1. MoCoNi [P3, no. 143]: ML-r2SCAN meta-GGA shear modulus G 97 GPa
2. Cs4SnGe8 [Pmn21, no. 31]: ML-r2SCAN meta-GGA hole effective mass mp* 2.0 m₀
3. Rh(111) contact to monolayer GeS: ML-r²SCAN+rVV10 with HSE06 band edges (remark: this method failed a lab check) electron barrier height 0.9 eV
4. CaPd3O4 [Pm-3n], neutral Ca vacancy, Ca-rich: ML-r2SCAN meta-GGA defect formation energy 7.0 eV